Estimates for ideal, clean interfaces

[estimated r²SCAN+rVV10] P4/mmm NbRu(101) on I41/amd Mo2N(101): work of separation = 5.19 J/m²
[estimated r²SCAN+rVV10] P63/mmc Ti2InN(10-10) with a Pmmn Ag3Sn(001) overlayer: work of separation = 1.56 J/m²
[estimated r²SCAN+rVV10] Fm-3m CsF(100) with a Cmme Pb2OClF(010) overlayer: work of separation = 0.17 J/m²
[estimated r²SCAN+rVV10] Pm-3n V3Sn(110) with a P42/mnm CrO2(110) overlayer: work of separation = 4.9 J/m²
[estimated r²SCAN+rVV10] Fm-3m TaN(100) with an I4/m Ta4N5(001) overlayer: work of separation = 2.48 J/m²
[estimated r²SCAN+rVV10] F-43m InP(111)B with a P-3m1 La2O2S(0001) overlayer: work of separation = 0.86 J/m²
[estimated r²SCAN+rVV10] Cmcm VB(010) with a Fm-3m Fe3Al(100) overlayer: work of separation = 5.66 J/m²
[estimated r²SCAN+rVV10] Zn(0001)/C-terminated W2C(110) (ζ-Fe2N type) (remark: this method has passed no lab check, and failed one on pairs that react): work of separation = 1.96 J/m²
[estimated r²SCAN+rVV10] Pm-3m TiIr3(111) on P63/mmc Er(0001): work of separation = 4.37 J/m²
[estimated r²SCAN+rVV10] I-42m NiSi3P4(100) with an I41/a CaMoO4(001) overlayer: work of separation = 0.38 J/m²
[estimated r²SCAN+rVV10] C2/c Ta6S(001) with a P63/mmc Tl(10-10) overlayer: work of separation = 2.35 J/m²
[estimated r²SCAN+rVV10] Pnma MgB4(100) with a R-3m Bi2GeTe4(0001) overlayer: work of separation = 0.5 J/m²